the Zn (0001)–Ca-ended CaSnO3 (010) interface was studied in ML-r²SCAN+rVV10 with HSE06 band edges, where its electron Schottky barrier equals 0.59 eV. Within ML-r²SCAN+rVV10 with HSE06 band edges, the Au (001)–Nb2O5 (100) interface is found to have an electron Schottky barrier of 0.42 eV.